{"formula": "Al6CaSr2Te3O18(210) slab", "sg": "P-3, No. 147", "xc": "ML-r²SCAN", "E_vac − E_VBM [eV]": 5.88}